# Approximate values from a learned model for possibly hypothetical materials (not simulated directly)

Formula, Space group, Functional, Electron m* (∥ c) [mₑ]
rhombohedral BaHgO2, "R-3m, No. 166", ML-r2SCAN meta-GGA, 0.6